ML-DFT (r2SCAN) predicts that Al<sub>7</sub>SnGeO<sub>7</sub>F<sub>13</sub> [R-3, rhombohedral] has a shear modulus of 64 GPa.
ML-DFT (r2SCAN) gives Sr<sub>10</sub>Ca<sub>2</sub>Ag<sub>3</sub>PtAu<sub>16</sub> [C2/m, monoclinic] a shear modulus of 20.4 GPa.
ML-DFT (r2SCAN) gives YTh<sub>3</sub>Fe<sub>12</sub> [Pmmn, orthorhombic] a shear modulus of 42.0 GPa.
ML-DFT (r2SCAN) predicts that Ca<sub>5</sub>Pt<sub>2</sub> [R-3m, rhombohedral] has a shear modulus of 15.5 GPa.